Output of a DFT surrogate for materials that may not exist

Ca(001) in contact with fluorite-type BaF$_{2}$(111) by ML-r2SCAN+rVV10 with HSE06 band edges -> electron injection barrier 1.24 eV
Zn(0001) in contact with zircon-type HfSiO$_{4}$(100) by ML-r2SCAN+rVV10 with HSE06 band edges -> electron injection barrier 2.09 eV